Properties predicted by machine learning for possibly hypothetical materials.

* Mg8Hg3PtS12 (P1): ML-HSE06 estimated energy band gap 1.58 eV
* amorphous Ag24Ti28Se48: ML-r2SCAN+rVV10 (remark: a learned potential made the glass) Young's modulus (Y) 46.8 GPa
* amorphous Si0.2As0.12Te0.37S0.31: ML-r2SCAN+D3 (remark: a learned potential made the glass) estimated electronic gap not counting tail states 1.54 eV
* InSe monolayer supported on PtTe: ML-r2SCAN+rVV10 unrelaxed separation energy per unit area 0.31 J/m^2
* cubic HfW2(111) grown on orthorhombic Fe3Al2Si4(010): ML-r2SCAN+rVV10 (remark: this method failed a lab check) ideal work of separation 5.21 J/m^2
* SnCuVMg (No. 216): ML-r2SCAN, quasi-harmonic to first order mean linear thermal expansion coefficient at room temperature from r2SCAN 18.7 ppm/K
* MnRu3C (Pm-3m): ML-r²SCAN estimated energy band gap 0.00 eV
* Ag2GeSeS2 (No. 9), V_Se^{×}, selenium-rich environment: ML-r2SCAN+rVV10 formation enthalpy 1.26 eV
* InSc2C MAX phase, (10-10) surface plane: ML-RPBE DFT-RPBE adsorption energy E_ads of H -0.58 eV
* VBiO4 (No. 141), (100) surface plane: ML-r²SCAN valence band maximum below the vacuum level 7.64 eV
* amorphous Ta0.24Ge0.04S0.72: ML-HSE06 (remark: a learned potential made the glass) estimated electronic gap not counting tail states 2.53 eV
* Ga0.1875In0.8125P/CdTe0.0625Se0.9375 heterojunction on InP(001): ML-HSE06 + SOC (remark: this method failed a lab check) conduction band step from the first layer to the second layer -0.33 eV
* MgAl2SbAsSe4 (P3m1): ML-r2SCAN+rVV10 estimated energy band gap 1.17 eV
* stannite-type Ag2ZnSnS4(001) grown on rhombohedral InSe(0001): ML-r2SCAN+rVV10 with HSE06 band edges valence band step from the substrate to the film 0.56 eV
* amorphous LaAlOxNy (La:Al = 51:49, O:N = 56:44): ML-r2SCAN with HSE06's shift (remark: a learned potential made the glass; this method failed a lab check) estimated Tauc optical gap 3.41 eV
* Ag8Ni12Ti15Sc7 (No. 99): ML-r²SCAN plasma frequency 2.37 eV